| formula | symmetry | method | remark | result |
|---|---|---|---|---|
| melt-quenched amorphous silicon yttrium oxide (Si0.69Y0.31O1.845) | - | ML-r²SCAN+rVV10 | a learned potential made the glass | formation energy -3.24 eV/atom |
| monoclinic Cr4As3(110) surface | Cm | ML-r2SCAN | - | surface energy 1.02 J/m2 |
| orthorhombic CrHfSi(110) surface | Pnma | an ML model of the study of adsorption in HSE06+D4 (starting from r²SCAN's structures) | - | adsorption energy of NH3 by HSE06+D4 -1.50 eV |
| triclinic Cl13H18N8 | P-1 | ML-r²SCAN+rVV10 | - | hole mass 9.4 m_e |